compound & space group & functional & formation energy from the elements [eV per atom] \\
\hline
InSn$_{2}$Ru$_{6}$Pt$_{6}$Au & P31m, #157 & ML-DFT (r2SCAN) & -0.14 \\
RhSrBi & F$\bar{4}$3m, #216 & ML-DFT (r2SCAN) & -0.47 \\
ScMg$_{2}$Co$_{2}$ & Cmmm, #65 & ML-DFT (r2SCAN) & -0.06 \\
tetragonal LuMn3As3 & I-4m2, #119 & ML-r²SCAN+rVV10 & -0.70 \\
In2NiCrS4 & Fddd & ML-r²SCAN+rVV10 & -0.57 \\
NaCr$_{3}$Co$_{2}$As$_{6}$O$_{22}$ & Amm2, #38 & ML-r²SCAN+U+rVV10 & -1.66 \\
Nb2CrPt9 & P4/mmm & ML-DFT (r2SCAN) & -0.60 \\
BiGa$_{2}$OsO$_{8}$ & Cmmm, #65 & ML-r²SCAN+U & -1.51 \\
Al$_{4}$Fe$_{30}$Ge$_{5}$ & P4/mmm, #123 & ML-r²SCAN+rVV10 & -0.09 \\
La$_{3}$Y$_{3}$TiGeTe$_{3}$P & C2/m, #12 & ML-DFT (r2SCAN) & -1.44 \\
SnGe$_{4}$Si$_{5}$ & I$\bar{4}$, #82 & ML-hybrid DFT (HSE06) & 0.06 \\
AgHf$_{2}$TeO$_{8}$ & Cmmm, #65 & ML-DFT (r2SCAN) & -2.23 \\
BaMn$_{3}$S$_{4}$ & P2/c, #13 & ML-DFT (r2SCAN) & -1.41 \\
YIn$_{24}$Ga$_{7}$N$_{32}$ & P1, #1 & ML-r²SCANh & -0.22 \\
Y3Sc2Al3O12 & Ia-3d & ML-hybrid DFT (HSE06) & -3.56 \\
MnCr$_{2}$AsO$_{8}$ & Cmmm, #65 & ML-r²SCAN+U & -1.79 \\